Estimated by a model fitted to DFT

Crystal	Symmetry	System	Theory	Result
carbon	Fd3̄m	complex of substitutional P and substitutional vanadium	ML-estimated DFT-HSE06	binding energy (positive if they attract) (between neutral defects) 1.61 eV
hafnon (hafnium orthosilicate)	-	Mg_Si–Mg_Si	estimated DFT-HSE06	binding energy (positive if they attract) (Fermi level at the conduction band's bottom) -1.46 eV
4H-silicon carbide	-	Al_Si–N_C	surrogate DFT-HSE06	binding energy (positive if they attract) (Fermi level at the conduction band's bottom) 0.96 eV
monoclinic gallium(III) oxide	-	Al_Ga–Fe_Ga	ML-estimated DFT-HSE06	binding energy (positive if they attract) (Fermi level at the conduction band's bottom) 0.01 eV
silicon	-	In_Si–Mnᵢ	ML-DFT-HSE06	binding energy (positive if they attract) (Fermi level at the conduction band's bottom) 0.53 eV
MgO	Fm-3m	interstitial Li next to interstitial vanadium (V, which isn't a vacancy)	ML-estimated DFT-HSE06	binding energy (positive if they attract) (Fermi level at mid-gap) -0.66 eV
monoclinic zirconium dioxide	P2₁/c	complex of In at the Zr position and the vanadium interstitial	surrogate DFT-HSE06	binding energy (positive if they attract) (In_Zr(-1) + vanadium_i(+2) → In_Zr–vanadium_i(+1)) 0.75 eV
ordered Hf₀.₅Zr₀.₅O₂	Pc	In_Hf–Y_Zr, alloy in an ordered configuration	ML-predicted DFT-HSE06	binding energy (positive if they attract) (In_Hf(0) + Y_Zr(0) → In_Hf–Y_Zr(0)) 0.8 eV
β-silicon nitride	-	Al_Si–Mnᵢ	surrogate DFT-HSE06	binding energy (positive if they attract) (Al_Si(-1) + Mn_i(-1) → Al_Si–Mn_i(-2)) -0.35 eV
2H-tungsten diselenide	-	F_Se–Kᵢ	estimated DFT-HSE06	binding energy (positive if they attract) (F_Se(-1) + K_i(+1) → F_Se–K_i(0)) 0.75 eV
wurtzite GaN	P63mc	interstitial Li next to interstitial O	surrogate DFT-HSE06	binding energy (positive if they attract) (between neutral defects) 1.1 eV
monoclinic hafnia	-	Ti_Hf–Cuᵢ	surrogate DFT-HSE06	binding energy (positive if they attract) (Ti_Hf(0) + Cu_i(+2) → Ti_Hf–Cu_i(+2)) 0.39 eV
α-aluminum oxide	-	Ca_Al–Si_O	ML-estimated DFT-HSE06	binding energy (positive if they attract) (Ca_Al(-1) + Si_O(-2) → Ca_Al–Si_O(-3)) -0.37 eV
cubic Sc2O3	Ia-3	Be on Sc's site next to La on Sc's site	ML-predicted DFT-HSE06	binding energy (positive if they attract) (Be_Sc(-1) + La_Sc(0) → Be_Sc–La_Sc(-1)) 0.56 eV
rutile SnO2	P42/mnm	Ga on Sn's site next to interstitial Be	surrogate DFT-HSE06	binding energy (positive if they attract) (Ga_Sn(-1) + Be_i(+2) → Ga_Sn–Be_i(+1)) 1.41 eV
rutile titania	P4₂/mnm	Lu_Ti–P_Ti	estimated DFT-HSE06	binding energy (positive if they attract) (Lu_Ti(0) + P_Ti(+1) → Lu_Ti–P_Ti(+1)) 0.33 eV
2H-tungsten disulphide	P6₃/mmc	Crᵢ–Nᵢ	ML-DFT-HSE06	binding energy (positive if they attract) (Cr_i(+1) + N_i(0) → Cr_i–N_i(+1)) 1.72 eV
α-quartz silicon dioxide	P3₂21	Al_Si–Cᵢ	ML-predicted DFT-HSE06	binding energy (positive if they attract) (Al_Si(-1) + C_i(0) → Al_Si–C_i(-1)) 0.4 eV
aluminum nitride	-	S_N–Ta_Al	surrogate DFT-HSE06	binding energy (positive if they attract) (S_N(+1) + Ta_Al(+1) → S_N–Ta_Al(+2)) -0.36 eV
alpha-quartz germania	-	Ca_Ge–Zr_Ge	ML-DFT-HSE06	binding energy (positive if they attract) (Ca_Ge(-1) + Zr_Ge(0) → Ca_Ge–Zr_Ge(-1)) 0.53 eV
zinc telluride	-	Al_Zn–Be_Zn	ML-DFT-HSE06	binding energy (positive if they attract) (Fermi level at the conduction band's bottom) 0.07 eV
germanium	-	F_Ge–v_Ge	ML-estimated DFT-HSE06	binding energy (positive if they attract) (F_Ge(+2) + v_Ge(-1) → F_Ge–v_Ge(+1)) 3.04 eV
indium(III) phosphide	-	As_In–Mg_In	surrogate DFT-HSE06	binding energy (positive if they attract) (As_In(+2) + Mg_In(-1) → As_In–Mg_In(+1)) 0.6 eV
h-boron nitride	-	P_N–Fᵢ	ML-predicted DFT-HSE06	binding energy (positive if they attract) (P_N(+2) + F_i(+1) → P_N–F_i(+3)) 2.83 eV